ML-DFT (r2SCAN) predicts that Fe4Ni9Sn2Pt9 (P4/mmm) has an estimated Eg of 0.00 eV. ML-r²SCAN+rVV10 gives C12H17MnN3 (P-1) a CBM effective mass of 6.4 mₑ. ML-r²SCAN with HSE06's shift predicts that amorphous Sb35Si14Se33Te18 (remark: a learned potential made the glass; this method failed a lab check) has an estimated Tauc optical gap of 0.93 eV. ML-r²SCAN+D3 predicts that amorphous As41Te59 (remark: a learned potential made the glass) has an estimated Eg excluding tail states of 0.98 eV. ML-DFT (r2SCAN) predicts that the Nb15WC16(001) surface (Cm) has a workfunction of 3.66 eV. ML-DFT (r2SCAN) gives KNaCuWO6 (R-3m) a ρ(300 K) of 58 micro-ohm cm. an ML model of the study of adsorption in HSE06+D4 (starting from r²SCAN's structures) gives the NaLu4N5(010) surface (Immm) an E_ads(H) from HSE06+D4 of -1.90 eV. ML-DFT (r2SCAN) predicts that the RbNaZnSiTe4(001) surface (C2/c) has an E_vac − E_VBM of 4.53 eV. ML-hybrid DFT (HSE06) predicts that Se vacancy in Cu3VSe2S2 (Cmm2) (remark: further charges may be stable) has an acceptor ionization energy (−/0) of 1.45 eV. ML-hybrid DFT (HSE06) predicts that Fr2KLi3Gd2Br12 (Fm-3m) has an estimated Eg of 4.85 eV. ML-DFT (r2SCAN) gives the TaRh3/InAlP2(001) contact an interfacial energy σ of 0.19 J m⁻². ML-r²SCANh predicts that ZnAlSbS (Pmn21) has an ε∞ of 7.46.